Surrogate-model predictions

{"formula": "monoclinic HfO2", "case": "Be at a site normally held by Hf directly beside an interstitial K atom", "xc": "ML-HSE06", "pair binding energy for a Fermi level at mid-gap [eV]": 1.72}
{"formula": "Al2O3", "sg": "R-3c", "case": "Ru migration by the interstitial mechanism, corundum, charge 0", "xc": "ML-HSE06", "migration enthalpy [eV]": 2.25}
{"formula": "4H-SiC", "case": "substitutional Cl on the C sublattice next to Se replacing a Si atom", "xc": "ML-predicted HSE06", "remark": "shallow levels aren't counted", "energy of the +2/+1 transition above the valence band top [eV]": 1.93}